# Predictions of a model fitted to DFT for materials that may not exist

* HfIr3 on GaSb(001): ML-r2SCAN with HSE06 band edges (remark: this method failed a lab check) electron barrier 0.43 eV
* Hf$_{2}$Si/AlSb(001) Schottky junction: ML-r2SCAN with HSE06 band edges (remark: this method failed a lab check) electron barrier 0.96 eV
* ScIn$_{3}$/BAs(001) Schottky junction: ML-r2SCAN with HSE06 band edges (remark: this method failed a lab check) electron barrier 1.01 eV
* AuGa$_{2}$/Si(110) Schottky junction: ML-r2SCAN with HSE06 band edges (remark: this method failed a lab check) electron barrier 0.72 eV
* Ta$_{5}$B$_{6}$/SiGe(001) Schottky junction: ML-r2SCAN with HSE06 band edges (remark: this method failed a lab check) electron barrier 0.71 eV
* Er/4H-SiC(0001) Schottky junction: ML-r2SCAN with HSE06 band edges (remark: this method failed a lab check; 4f levels left out) electron barrier 1.20 eV
* Au2Pb on α-Ga2O3(0001): ML-r2SCAN with HSE06 band edges (remark: this method failed a lab check) electron barrier 1.62 eV
* Sc5Si3 on diamond(111): ML-r2SCAN with HSE06 band edges (remark: this method failed a lab check) electron barrier 4.05 eV